Predictions of a model fitted to DFT for real and hypothetical materials (not calculations)

Task: estimate the ML-DFT-r2SCAN result for a dilute S impurity in cubic rhenium (Re) (No. 229).
Answer: heat of solution from its element 1.95 eV

Q: What does ML-DFT-r2SCAN give for tetragonal PbSr₂S₂O₁₀ (No. 85)?
A: The mean lattice thermal conductivity with one isotope of each element at 300 K by the Boltzmann equation in r2SCAN is 1.22 W/(m K).

Q: What does ML-r²SCAN+rVV10 give for HgSc2OSe3 (P1) (at 300 K)?
A: The isotopically pure lattice thermal conductivity is 1.40 W/(m K).

Q: What does ML-DFT-HSE06 give for monoclinic SiO₄S (No. 14)?
A: The estimated band gap is 6.51 eV.

Task: estimate the ML-r²SCANh result for rhombohedral W₁₅SeS₄₈ (No. 148).
Answer: energy of formation -0.54 eV per atom

Task: estimate the ML-DFT-r2SCAN result for the V₂Ga₅–AlSb(001) interface.
Answer: interface energy 1.14 J/m²

Q: What does ML-DFT-HSE06 give for a-Si–Y–Sc–O–N (20.4 at.% Si, 16.9 at.% Y, 2 at.% Sc, 44.4 at.% O and 16.4 at.% N) (remark: a learned potential made the glass)?
A: The estimated gap with tail states is 4.48 eV.

Task: estimate the ML-RPBE result for the (1 1 0) surface of cubic BiNi₂Ag (No. 225).
Answer: adsorption energy of N by RPBE 0.61 eV